# Predictions of a model fitted to DFT for materials that may not exist (not first-principles results)

Task: estimate the ML-r2SCAN+rVV10 result for C12H8O2S (P21).
Answer: hole effective mass mp* 7.0 m_0

Task: estimate the ML-r2SCAN with HSE06's shift result for amorphous Zr65Bi35 oxide (remark: a learned potential made the glass; this method failed a lab check).
Answer: estimated optical band gap (Tauc) 3.82 eV

Q: What does ML-r²SCAN give for monoclinic Sr2CeAg2S5 (C2/m)?
A: The estimated band-gap energy is 0.55 eV.

Task: estimate the ML model of a learned potential result for amorphous silicon tantalum yttrium oxynitride (Si0.73Ta0.16Y0.11O1.233N0.528).
Answer: density 3.82 g/cc

Task: estimate the ML-r²SCAN result for monoclinic Y2Ti4In3Pd8 (P2/m).
Answer: modulus of elasticity in shear 41.6 GPa

Task: estimate the ML-r2SCANh result for AgAlGe2As4 (I-4).
Answer: ε_inf 13.0

Q: What does ML-r²SCAN give for rhombohedral B8ZrN6 (R-3)?
A: The ρ(300 K) is 21.3 μΩ cm.

Task: estimate the ML-r²SCAN result for a tetragonal Te3Ir2(100) slab (P4/mbm).
Answer: surface energy 0.48 J/m2

Q: What does ML-r2SCAN+rVV10 with HSE06 band edges give for a missing In atom in monoclinic In5P8S5 (C2) (at the chemical potential limit most favorable to the defect) (remark: further charges may be stable)?
A: The formation energy (EF = Eg/2) is 1.51 eV.

Q: What does ML-r2SCAN+rVV10 with HSE06 band edges give for C2/m NbSb2(20-1) on Pnma Bi2S3(100) (remark: this method failed a lab check)?
A: The ΦBn is 0.07 eV.

Q: What does ML-r²SCAN give for a film of PdSn on ZnO(10-10)?
A: The interfacial energy is 1.25 J/m2.

Q: What does ML-r²SCAN give for Sc3WN5 (C2)?
A: The conduction-band effective mass is 0.84 m_0.

Q: What does ML-r2SCAN+rVV10 give for PtGe2(010) [Pnnm] on top of MgSc2S4(110) [Fd-3m] (remark: this method failed a lab check)?
A: The interface separation energy is 0.90 J/m2.

Task: estimate the ML-r²SCAN result for rhombohedral AuInAl (R-3m).
Answer: formation energy -0.34 eV/atom

Q: What does ML-r2SCAN+rVV10 with HSE06 band edges give for 1L MoSSe (S side down) contacted by HfSiS (remark: this method failed a lab check)?
A: The ΦBn is 0.48 eV.

Task: estimate the ML-r²SCAN result for Ta3In on HfSiO4 (remark: a learned potential made the glass; this method failed a lab check).
Answer: effective work function 4.23 eV

Task: estimate the ML-r2SCAN+rVV10 result for Li2O(110) with a Cd(0001) overlayer (remark: this method failed a lab check).
Answer: work of interfacial separation per unit area 0.68 J/m2

Task: estimate the ML-r²SCAN result for a cubic Co6PtCu(110) slab (Fm-3m).
Answer: E_vac − EF 4.54 eV

Task: estimate the ML-r2SCAN+rVV10 with HSE06 band edges result for 1L GeSe contacted by Cu3Au(111) (remark: this method failed a lab check).
Answer: ΦBn 1.00 eV

Q: What does ML-HSEsol give for Be4Si5Sb6Te (F-43m)?
A: The estimated band-gap energy is 0.85 eV.

Task: estimate the ML-HSE result for an orthorhombic SrSc2GeO3N2(001) slab (P2_12_12_1) (from the bulk band edges).
Answer: ionization potential 4.74 eV

Q: What does ML-r²SCAN give for monoclinic Al(TeO3)F (P2_1/c)?
A: The bulk modulus B is 83 GPa.

Q: What does ML-r2SCAN+U+rVV10 give for monoclinic CrRh3O6 (P2_1/c)?
A: The bulk modulus B is 255 GPa.

Task: estimate the ML-r2SCAN+rVV10 result for Ni2Si(100) [Pnma] on top of SrMoO4(001) [I4_1/a] (remark: this method failed a lab check).
Answer: interface separation energy 1.17 J/m2

Q: What does ML-r²SCAN give for triclinic Ca12CON6 (P-1)?
A: The modulus of elasticity in shear is 33.6 GPa.

Task: estimate the ML-r2SCAN+rVV10 result for NaNd12Te14 (Pmm2).
Answer: plasma energy 3.14 eV

Q: What does ML-r2SCAN+rVV10 and HSE06 give for LiAgCdAl2S5 (C222)?
A: The static dielectric constant is 7.2.

Q: What does ML-HSE give for AgMgSe4 (R3m)?
A: The estimated band-gap energy is 0.00 eV.

Q: What does ML-r2SCAN+rVV10 with HSE06 band edges give for KNbO3(010) [Amm2] contacted by MgAu(111) [Pm-3m], lattice match 3 (remark: this method failed a lab check)?
A: The ΦBn is -0.20 eV.

Task: estimate the ML-r2SCAN+U result for monoclinic Ba8Fe7GaSi4O28 (P2).
Answer: formation energy -2.69 eV/atom

Task: estimate the ML-r2SCANh result for monoclinic Zn3SeS2 (Cc).
Answer: static dielectric constant 8.6

Q: What does ML-r2SCAN+rVV10 give for a neutral Se vacancy in Si2H5NaN3O4PSe (P-1) (Se-rich)?
A: The E_form is 2.14 eV.